Formula; Symmetry; System; Method; Remark; Result
Ag3ScGeO5(0 1 0) surface; Cc, no. 9; from the bulk band edges; ML-HSE06; -; ionization energy 6.4 eV
interface between Sc3Mo and HfSiO4; -; -; ML-r2SCAN; a learned potential made the glass; unrelaxed work of separation 3.3 J/m²
MoAl5/O-terminated diamond(111); -; -; ML-r2SCAN with HSE06 band edges; this method failed a lab check; electron barrier 2.9 eV
Ag8CdAl2; P31m, no. 157; -; ML-r2SCAN; -; plasma frequency 7.1 eV
Ge6PtSn; Pm-3; -; ML-r2SCAN; -; estimated band gap 0.0 eV
MgIn2SnO6(0001) surface; R3, no. 146; from the bulk band edges; ML-r2SCAN; -; ionization energy 6.4 eV
Pt8Ga(4 1 1) surface; I4/mmm, no. 139; -; ML-r2SCAN; -; surface energy 1.8 J/m2
amorphous SiO2/HfO2 with an oxide layer of 75% Nd and 25% Sr; -; -; ML-r2SCAN; "a learned potential made the glass; this method failed a lab check; the HfO2 is largely crystalline"; threshold shift -0.77 V
Li3LaAs2; P-3m1; (10-10) surface; ML-r2SCAN; -; ionization energy 3.4 eV
Na3IBr2; Imm2, no. 44; -; ML-HSE06; -; estimated band gap 4.7 eV
Ag(VO)2(PO4)2; P21/c; -; ML-r2SCAN+U and HSE06; -; electronic permittivity 3.7
AlB5O8(OH)2; P1, no. 1; -; ML-r2SCAN; -; static permittivity 6.0
ZrPdCu2; Cmcm; (130) surface; ML-r2SCAN; -; work function 4.2 eV
Ti8RhPd3; P4/mmm; -; ML-r2SCAN; -; plasma frequency 3.8 eV
amorphous Cu61W39 oxide; -; -; ML-r2SCAN+rVV10; a learned potential made the glass; Young's modulus 48 GPa
ZnBa4O10; Amm2, no. 38; -; ML-r2SCAN+U and HSE06; -; electronic permittivity 3.2
Y3Sc8Ga7Pt2; R-3m, no. 166; interchange of one Ga atom and one Pt atom, charge: 0; ML-r2SCAN; -; energy to exchange two nearby atoms 0.2 eV
TlSi3O7; Pmmn, no. 59; -; ML-r2SCAN; -; bulk modulus 41 GPa
MgTiO3(0 2 1) surface; C2/m, no. 12; -; an ML model of the study of adsorption in HSE06+D4 (starting from r2SCAN's structures); -; adsorption energy of H by HSE06+D4 0.4 eV
1L-MoTe2 supported on NiSi2(111); -; -; ML-r2SCAN+rVV10 with HSE06 band edges; this method failed a lab check; electron barrier 0.6 eV
Zn2As2O7(1 0 0) surface; C2/m, no. 12; -; ML-r2SCAN; -; surface energy 0.6 J/m2
Cu3S2(0 0 1) surface; P-42_1m, no. 113; -; ML-RPBE; -; adsorption energy of H2O by RPBE -0.3 eV
La2Pd4InAl3; P-4m2; -; ML-r2SCAN; -; energy of formation -0.8 eV/atom
BeO(10−10)–Ag(111) interface; -; -; ML-r2SCAN+rVV10 with HSE06 band edges; -; electron barrier 5.2 eV